Estimates, from a fitted model

Columns: ML-estimated formation enthalpy [eV/atom]; ML-estimated volume per atom [Å³]; ML-estimated coefficient of linear thermal expansion [10⁻⁶/K]
Co2 Te4 Zn1 (#227) -0.31 22.5 12.8
Cl4 Sn1 (#14) -1.08 31.8 29.1
B1 Pd1 -0.20 10.32 10.6
As4 Cs1 Gd1 O12 (#4) -1.95 15.72 11.5
Hf5 Te4 -0.78 24.1 11.8
Br3 Rh1 -0.59 25.5 22.5
B25 Co2 -0.11 7.12 7.4
Cl3 K1 Zn1 -1.82 26.3 29.8
Be1 H4 K2 -0.35 15.65 31.2
Be3 Cu4 F16 K2 -2.69 12.62 16.9
Ti1 Yb1 -0.01 25.4 13.8
ordered Ca$_{0.8}$Sr$_{0.2}$O -3.24 14.50 13.1
Al2 Te1 (#194) -0.27 24.5 13.3
Ba4Zn3F14 -3.55 14.91 17.1
O6 Pd1 Si2 Sr1 -2.75 13.07 8.9
Ca1 O7 Si3 -3.24 11.24 5.9